These calculated values have been blurred a little, so none is exact

At the approximate HSE06 level, an empty O lattice site next to a single O vacancy in α-Al2O3 (remark: v_O–v_O(-4) may not be converged; the host may rearrange around v_O–v_O(-4)) shows a binding energy at E_F = the conduction band's bottom of 0.83 eV.